Crystal & Space group & Method & Result \\
\hline
Cu2CaBaSi2 & P-3m1 & ML-DFT (r2SCAN) & predicted electronic band gap Eg with SOC included 0.00 eV \\
Ti3TlN & Pm-3m & ML-DFT (r2SCAN) & total DOS at the Fermi energy calculated with SOC 0.476 per eV per atom \\